Calculated results with some random noise added

monoclinic HfO2 (space group P21/c), magnesium–tin complex (Mg(Hf)–Sn(Hf))
functional: approximate HSE06
remark: the host may rearrange around Mg_Hf–Sn_Hf(+1); a lower state of Mg_Hf–Sn_Hf(+1) may be missing
(1+/0) defect level above the top of the valence band: 0.28 eV

Si, carbon in an interstitial position (C(i))
functional: approximate HSE06
(1+/0) defect level above the top of the valence band: 0.1 eV